{"compound": "Cu-In-Ga compound CuIn2Ga8", "space_group": "No. 123", "method": "ML-r²SCAN", "DFT+SOC formation energy [eV per atom]": 0.1}
{"compound": "lithium technetium oxide LiTcO4", "space_group": "No. 88", "method": "ML-r²SCAN", "cell volume per atom [Å^3/atom]": 13}
{"compound": "PdC2O3", "space_group": "No. 152", "method": "ML-r²SCAN+rVV10", "energy separation between the two lowest conduction bands [eV]": 0.0}
{"compound": "BiCuP2S6", "space_group": "No. 14", "method": "ML-r²SCAN+rVV10", "maximum magnetic moment on an individual atom [Bohr magnetons]": 0.34}
{"compound": "amorphous Ta30Se70", "method": "ML-r²SCAN+rVV10", "remark": "a learned potential made the glass", "CN_avg": 4}
{"compound": "AcCo2As2", "space_group": "I4/mmm", "method": "ML-r²SCAN", "stiffness coefficient c11 [GPa]": 194}
{"compound": "RuAs3O9", "space_group": "No. 2", "method": "ML-r²SCAN", "effective mass of electrons along the crystallographic c axis [m0]": 9}
{"compound": "Fe7PuSbH4O17", "space_group": "No. 8", "system": "at T = 300 K", "method": "ML-r²SCAN", "lattice heat conductivity [W/(m·K)]": 5}